Neither calculated nor measured, every value below is a machine-learned model's estimate of what the named method would find. Some random noise has been added.

As for an interstitial C atom in the first coordination shell of Ru at an interstitial site in litharge-type SnO, the binding energy (neutral pair relative to its separate neutral parts, positive if bound) with estimated HSE06 comes out at 1.84 eV.
Next is the 1NN complex of one C atom in place of a host O atom with the Bi_Sc substitutional defect in bixbyite Sc2O3, where estimated HSE06 puts the binding energy (drop in energy from two distant neutral defects to one neutral pair) at 3.8 eV.
Method: estimated HSE06; property: association energy (energy released on pairing, with all species neutral); structure: Ca at a site normally held by W adjacent to an adsorbed Al atom in monolayer WSe2; value: 2.1 eV.
Method: estimated HSE06; property: pair dissociation energy (energy needed to split the neutral pair into isolated neutral defects); structure: an extra Co atom between lattice sites in the first coordination shell of the Ta interstitial in cuprite Cu2O; value: about 2.14 eV.
Estimated HSE06 defect binding energy (pair and separate parts all uncharged, positive means bound) for Co substituting for Y adjacent to Ti substituting for Y in bixbyite Y2O3: about 0.9 eV.
The estimated HSE06 value of the pair stabilization energy (energy saved by combining two neutral defects into a neutral complex) for a defect pair in Si2N2O with one Hf atom in place of a host Si atom next to interstitial Ag is 0.3 eV.
Next is a pair of adjacent defects in ZnO comprising substitutional Cd on the Zn site and the Br_O substitutional defect, where estimated HSE06 puts the defect-pair binding energy (all species neutral, positive for attraction) at about 0.7 eV.
If estimated HSE06 is used for a single Bi atom replacing Zn next to Si at a site normally held by Se in zinc-blende ZnSe, the resulting neutral complex binding energy is 2.9 eV.
If you need the pair binding energy (neutral charge states, negative if unbound) for La on the W sublattice in the first coordination shell of an extra F atom between lattice sites in WS2 (P63/mmc), estimated HSE06 gives 1.51 eV.
The predicted binding energy (separated minus paired, all defects neutral) for the N_i defect next to one Zr atom in place of a host Ga atom in Ga2O3 (C2/m), using estimated HSE06, is 2.4 eV.
In this work, the pair binding strength (energy by which the neutral pair lies below its separate neutral constituents) for the nearest-neighbour configuration of S on the O sublattice and interstitial N in Ga2O3 (C2/m) at the estimated HSE06 level is 0.39 eV.
Checked the estimated HSE06 pair binding energy for anatase TiO2 containing interstitial S and Ru at a site normally held by Ti as nearest neighbours (remark: all defects neutral) and got 1.26 eV.
The predicted neutral-state binding energy for the In_Te substitutional defect in the first coordination shell of Zr occupying one Te site in monolayer MoTe2, using estimated HSE06, is 1.1 eV.
For reference, the estimated HSE06 binding energy (separated minus paired, all defects neutral) for BAs containing an extra W atom between lattice sites and the Ag_i defect as nearest neighbours is 0.8 eV.
Applied to W at an interstitial site directly beside Pd at an interstitial site in Hf0.5Zr0.5O2 in hafnia's polar orthorhombic form, with Hf and Zr in alternate (001) planes, estimated HSE06 gives the binding energy (separated minus paired, all defects neutral) as 1.23 eV.
The table lists the estimated HSE06 binding energy for O at a site normally held by As in the first coordination shell of B at an interstitial site in zinc-blende BAs (remark: all defects neutral) as 4.1 eV.
